Crystal; Space group; Case; Theory; Remark; Result
orthorhombic Ga3CuCa2; Pmm2; neutral Ca vacancy (V_Ca), Ca-rich conditions; ML-DFT-r2SCAN; -; formation enthalpy 2.87 eV
Zn3Ni36RhO40; P-1; interstitial O, in the growth that favours it most; ML-r2SCAN with HSE06 band edges; further charges may be stable; ΔH_f (E_F = E_VBM + E_g/2) 3.21 eV
triclinic Sr2B6O11; P-1; -; ML-r2SCAN+rVV10; -; static ε_r 6.29
a-Hf0.85Sr0.1Y0.05O1.88; -; -; ML-r2SCAN+rVV10; a learned potential made the glass; formation energy E_f -3.73 eV/atom
orthorhombic Zn6Ti5Ni; Immm; -; ML-DFT-r2SCAN; -; predicted energy band gap 0.00 eV
tetragonal VEu2O4; I4/mmm; -; ML-DFT-PBEsol; -; ρ(300 K) 45.0 micro-ohm cm
triclinic W26S53; P1; W-on-S antisite defect (W_S); ML-r2SCAN+rVV10 with HSE06 band edges; further charges may be stable; donor level (0/+1) above E_v 0.65 eV
tetragonal NiHo4B14; P4/mnc; -; ML-DFT-PBEsol; 4f levels left out; predicted energy band gap 0.00 eV